A fitted model's guesses:

Ba2SiO4 (space group P21/m) was studied in ML-r2SCAN+rVV10, where its elastic shear modulus equals 21.4 GPa.
Within ML-r2SCAN, Sn2InMoS6 (space group P21/c) is found to have an elastic shear modulus of 21.2 GPa.
Within ML-r2SCAN+rVV10, AsAlSe (space group R-3m) is found to have an elastic shear modulus of 17.0 GPa.
Si9O17Te (space group P21) was studied in ML-r2SCAN, where its elastic shear modulus equals 29.8 GPa.
Within ML-r2SCAN, Mn5Zn2Pt3 (space group Cmcm) is found to have an elastic shear modulus of 61 GPa.
Within ML-r2SCAN, Nd₁₂ScCa₄₅ (space group R3m) is found to have an elastic shear modulus of 10.9 GPa.
ZnRh₄In₃ (space group I4/mmm) was studied in ML-r2SCAN, where its elastic shear modulus equals 81 GPa.
FeAuV₂ (space group P4/mmm) was studied in ML-r2SCAN, where its elastic shear modulus equals 62 GPa.
Within ML-r2SCAN+rVV10, La₃OTe (space group P6₃/mmc) is found to have an elastic shear modulus of 29.6 GPa.
Within ML-r2SCAN, Mg₂IrAl₃ (space group R-3m) is found to have an elastic shear modulus of 70 GPa.
NiRuCl₆ (space group C2) was studied in ML-r2SCAN+U+rVV10, where its elastic shear modulus equals 13.3 GPa.
PtGaTe₃Cl (space group P-3m1) was studied in ML-r2SCAN, where its elastic shear modulus equals 14.3 GPa.
Within ML-r2SCAN, ZrVCa₆ (space group P4/mmm) is found to have an elastic shear modulus of 14.4 GPa.
Cu₂MgTiO₄ (space group P2/c) was studied in ML-r2SCAN, where its elastic shear modulus equals 54 GPa.
Ag4CuTa3O14 (space group R-3m) was studied in ML-r2SCAN, where its elastic shear modulus equals 88 GPa.
Within ML-r2SCAN+rVV10, La₂Pt₃Si (space group Pmm2) is found to have an elastic shear modulus of 23.5 GPa.